# Approximate values from a learned model for real and hypothetical materials (not simulated directly)

ML-DFT (PBEsol) predicts that Hf3MgC (Cmcm) has a resistivity ρ at 300 K of 40.7 uOhm cm.
ML-HSE06 + spin-orbit coupling predicts that the junction between AlN and Mg$_{0.375}$Cd$_{0.125}$Zn$_{0.5}$O on a (0001) GaN substrate (remark: this method failed a lab check) has a ΔE$_{c}$ (second layer relative to the first layer) of -1.53 eV.
ML-r2SCAN+rVV10 predicts that LiTaO$_{3}$(11$\bar{2}$0) covered by NiAl(110) (remark: this method failed a lab check) has an interfacial work of separation of 1.28 J/m2.
ML-r2SCAN meta-GGA predicts that the (0001) surface of SbNb2VTe8 (R3m) has a surface energy of 0.06 J/m2.
ML-r2SCAN+rVV10 with HSE06 band edges gives P63/mcm Zr5Al3C(10-10) on P63mc CdBr2(0001) (remark: this method failed a lab check) an n-type Schottky barrier of 0.29 eV.
ML-r2SCAN+rVV10 gives a-Hf–Al–Ti–O (19.1 at.% Hf, 16.22 at.% Al, 0.72 at.% Ti and 63.96 at.% O) (remark: a learned potential made the glass) a density (d) of 7.06 g/cm³.
ML-r2SCAN meta-GGA gives the Y$_{10}$S$_{19}$ (001) surface (P4$_{2}$/n) a CO adsorption energy (r2SCAN) of -0.52 eV.
ML-HSE06 hybrid DFT gives a Zn-on-Ni substitution in CaNi$_{3}$(CO$_{3}$)$_{4}$ (R32) (remark: further charges may be stable) an acceptor level (0/1-) above E$_{v}$ of 4.34 eV.
ML-HSE06 hybrid DFT gives BaMoF5 (Fmm2) an estimated energy gap of 3.90 eV.
ML-r2SCAN meta-GGA gives the C$_{8}$H$_{14}$O$_{6}$ (001) surface (P2$_{1}$) an E$_{vac}$ − E$_{VBM}$ of 6.01 eV.
ML-r2SCAN with HSE06 band edges gives HfC deposited on Si(110), with interfacial Pd (remark: this method failed a lab check) an n-type Schottky barrier of 0.53 eV.
ML-r2SCAN+rVV10 gives K$_{2}$TeSe$_{2}$ (Cmc2$_{1}$) (remark: without LO-TO splitting) a top zone-centre optical mode of 210 cm⁻¹.